Estimates from a network trained on simulations (not simulated directly)

crystal, space group, method, volume [Å^3/atom]
Sn₃Pt₂Ti₂La, "Amm2, #38", ML-DFT (r2SCAN), 21.4
ordered Hf₀.₅Ti₀.₅Ru, "Fm-3m, #225", ML-DFT (r2SCAN), 15.7
BiAgSiTe₄, "I-4, #82", ML-r2SCAN+rVV10, 33.2
Pd₂MgCaN₄, "R-3m, #166", ML-r2SCAN+rVV10, 11.6